About these data: all values are estimated by a machine-learned model of the named method and are neither calculated nor measured. Some random noise has been added.

The pairwise binding energy for the nearest-neighbour configuration of an extra Cu atom between lattice sites and one vanadium atom in an interstitial position in SiC (P63mc) (remark: all defects neutral), according to ML-estimated HSE06, is 1.2 eV.
Entry for an interstitial Ni atom immediately neighbouring Cu occupying one In site in InP (remark: all defects neutral): ML-estimated HSE06 pairwise binding energy = about 1.3 eV.
The ML-estimated HSE06 number for the pair dissociation energy (energy needed to split the neutral pair into isolated neutral defects) of one N atom in place of a host O atom and one Ca atom in place of a host Ti atom on neighbouring sites in anatase TiO2 is about -0.2 eV.
In this work, the complex binding energy (sum of the two neutral formation energies minus that of the neutral pair) for the 1NN complex of a single Cu interstitial with a single Se atom replacing O in SnO2 (P42/mnm) at the ML-estimated HSE06 level is 0.09 eV.
Using ML-estimated HSE06, we find that the neutral-pair binding energy (positive when the pair is more stable than its separate neutral parts) for the Sr-on-Ca substitution immediately neighbouring Pt at an interstitial site in fluorite CaF2 is about 1.0 eV.
Within the ML-estimated HSE06 approximation, the defect-pair binding energy for LaAlO3 with a single Hf atom replacing La sitting right next to the Mn_Al substitutional defect (remark: all defects neutral) takes the value about 0.64 eV.
Density functional theory with ML-estimated HSE06 puts the pair binding energy for Cl at a site normally held by O and Ga occupying one Cu site on neighbouring sites in Cu2O (Pn-3m) (remark: all defects neutral) at 0.7 eV.
In the ML-estimated HSE06 description of a complex of a single Te atom replacing O and a single Au atom replacing Al at nearest-neighbour separation in Al2O3 (R-3c), the binding energy (neutral pair relative to its separate neutral parts, positive if bound) is about 3.02 eV.
This section concerns the 1NN complex of a single O interstitial with Fe at an interstitial site in GaN (P63mc) (remark: all defects neutral), whose pair binding energy in ML-estimated HSE06 is about 2.5 eV.
Next is interstitial Al and a single Fe atom replacing Hf in adjacent positions in the HfZrO4 lattice, where ML-estimated HSE06 puts the pair dissociation energy (energy needed to split the neutral pair into isolated neutral defects) at 6.78 eV.
With exchange and correlation described by ML-estimated HSE06, the pair binding energy (energy of the isolated neutral defects minus that of the neutral pair) for one Hf atom in place of a host Mo atom as a nearest neighbour of a single Co atom replacing Mo in bulk 2H-MoS2 is about 0.81 eV.
For Pt occupying one Al site adjacent to an interstitial vanadium atom in θ-Al2O3, ML-estimated HSE06 gives the binding energy (energy released when two neutral defects form a neutral pair) as 4.0 eV.
Here the defect-defect binding energy for a defect pair in θ-Al2O3 with one Pd atom in an interstitial position next to W substituting for Al (remark: all defects neutral) is given by ML-estimated HSE06 as 1.8 eV.
Density functional theory with ML-estimated HSE06 puts the neutral binding energy (referenced to the two isolated neutral defects, positive if pairing is favoured) for a vacancy on the O sublattice and Cl at a site normally held by O in adjacent positions in the BeO (P63mc) lattice at about 0.1 eV.
Note that the ML-estimated HSE06 pair binding energy (energy of the isolated neutral defects minus that of the neutral pair) for a single O atom replacing N immediately neighbouring a single B interstitial in bulk hexagonal BN is 2.4 eV.
The ML-estimated HSE06 pair stabilization energy (energy saved by combining two neutral defects into a neutral complex) for interstitial Pt as a nearest neighbour of substitutional Ru on the In site in In2O3 is 1.1 eV.
For a system consisting of Sb at a site normally held by Ti with a single O vacancy as its nearest neighbour in tetragonal SrTiO3, the ML-estimated HSE06 neutral-pair binding energy (positive when the pair is more stable than its separate neutral parts) is about 1.3 eV.
